# Neural-network predictions

When Cr5Al2Rh3 [R-3m] is calculated with ML-r²SCAN, the volume dependence of the magnetic moment, ∂ln m/∂ln V is 1.35.

We ran ML-r2SCAN+rVV10 on triclinic Si$_{12}$H$_{8}$F$_{2}$CoP$_{4}$S$_{2}$ [#2] and found that its volume dependence of the magnetic moment, ∂ln m/∂ln V is 0.30.

We ran ML-r²SCAN on CuAu4Zn5 [P4/mmm] and found that its volume dependence of the magnetic moment, ∂ln m/∂ln V is 1.13.

We ran ML-r2SCAN+U on tetragonal Na$_{4}$IrO$_{4}$ [#87] and found that its volume dependence of the magnetic moment, ∂ln m/∂ln V is 0.06.

When tetragonal TiFeRh$_{4}$Ga$_{2}$ [#123] is calculated with ML-r²SCAN, the volume dependence of the magnetic moment, ∂ln m/∂ln V is 0.36.

When monoclinic MgSbGdO$_{5}$ [#15] is calculated with ML-r2SCAN+U, the volume dependence of the magnetic moment, ∂ln m/∂ln V is -0.02.

We ran ML-r²SCAN on tetragonal Pt$_{2}$MnIn [#139] and found that its volume dependence of the magnetic moment, ∂ln m/∂ln V is 0.29.

We ran ML-r2SCAN+U on cubic RaCoNb$_{2}$O$_{8}$ [#216] and found that its volume dependence of the magnetic moment, ∂ln m/∂ln V is 1.01.